Estimates, from a fitted model

Columns: ML-estimated lattice constant a [nm]; ML-estimated hardness [GPa]
Ti(AgP)2 [P-3m1]: 0.391 3.35
Ti0.07W0.93B2 [P6/mmm]: 0.308 24.5
ErOPrSe₂ [P4/nmm, #129]: 0.467 3.75
Ca₀.₀₂₅Dy₃Mg₀.₄₇₅SiS₇ [P6₃, #173]: 1.00 4.82
Si₃Sr [P6₃/mmc, #194]: 0.77 5.4
B₆Mn₂Yb₃ [P6₃/m, #176]: 0.70 12.3
H₆RbTa [R3̄, #148]: 0.83 1.55
MoNa₆O₈Sn [I4₁/amd, #141]: 0.79 3.03
KN₂Nb [R3̄m, #166]: 0.405 6.2
Pb₀.₄Al₀.₁Sn₀.₃In₀.₂Te [Fm3̄m, #225]: 0.75 0.64
Co₄MnY [F4̄3m, #216]: 0.70 5.2
Cs₃Bi₀.₃₇P₁.₆₃Br₉ [P3̄m1, #164]: 0.98 0.82
Ho₃O₆Sb [R3̄, #148]: 0.98 7.8
K2W6S6 [P63/m]: 0.88 3.07
GdN₁₂Ni₂O₂₄Tl₅ [Pn3̄, #201]: 1.03 1.80
As₁₁Pr₃Si₆ [P4bm, #100]: 0.98 5.2
Co₄S₄Zr [P4̄3n, #218]: 0.87 5.9
YCoCuP2 [I4/mmm]: 0.389 5.5
B₂PRu₅ [I4/mcm, #140]: 0.63 12.2
LiScTe₂ [Fm3̄m, #225]: 0.476 1.72
Rb3TeH [Pm-3m]: 0.543 0.76
GaCoFeO4 [Fd-3m]: 0.84 10.3
Rh₃Sb₂ [R3̄m, #166]: 0.589 5.6
SiH₅C₆Se [P4₂/n, #86]: 1.06 1.95